ML estimates for materials that may not exist (not first-principles results).

Formula; Space group; System; Method; Remark; Result
Nb8Si3C6; P-6m2; -; ML-r2SCAN+rVV10; -; shear modulus 135 GPa
Cr(100)/1L arsenene junction; -; -; ML-r2SCAN+rVV10 with HSE06 band edges; this method failed a lab check; electron barrier 1.20 eV
TiO2; #136; chlorine on the oxygen site; ML-DD-RSH-CAM; further charges may be stable; transition level above valence band (+1/0) 3.49 eV
ScBO3(10-14)/ZnP2(001) heterojunction; -; -; ML-r2SCAN+rVV10 with HSE06 band edges; -; valence offset (film less substrate) -3.29 eV
Bi2O2(SO4); P21212; -; ML-r2SCAN and r2SCAN+rVV10; -; static permittivity 32.0
bilayer ZrTe2; -; -; ML-r2SCAN+rVV10; this method failed a lab check; work of separation 0.323 J/m²
HfRhIrAl; F-43m; -; ML-DFT (r2SCAN); -; bulk modulus 217 GPa
amorphous Ag43As21Se36; -; -; ML-r2SCAN with HSE06's shift; "a learned potential made the glass; this method failed a lab check"; predicted Tauc gap 0.88 eV
Al4Pa3S8; #139; -; ML-DFT (r2SCAN); -; shear modulus 45.7 GPa
Cs7P6O19; P-1; -; ML-r2SCAN+U+rVV10; -; bulk modulus 23.9 GPa
PdO; P42/m; neutral O vacancy, O-rich; ML-DFT (r2SCAN); -; defect formation energy 3.20 eV
Y2Th3Co5; R-3m; -; ML-DFT (r2SCAN); -; bulk modulus 82 GPa
EuMg2Sb2; P-3m1; -; ML-PBEsol+U; -; electronic permittivity 10.7
crystalline Mo3ZrN4 on amorphous Al2O3; -; -; ML-DFT (r2SCAN); a learned potential made the glass; unrelaxed work of separation 1.65 J/m²
Li3Sc2SbSe6; C2/m; -; ML-DFT (r2SCAN); -; mean electron mass 0.99 m_e
amorphous As15Sb45Se34Te6; -; -; ML-r2SCAN+rVV10; a learned potential made the glass; formation energy -0.05 eV/atom